Task: estimate the ML-r2SCAN+rVV10 with HSE06 band edges result for Aea2 Si2CN4(100) on I4/mmm Ba2ZnN2(110).
Answer: valence band discontinuity ΔEv (positive if higher in Si2CN4) -1.86 eV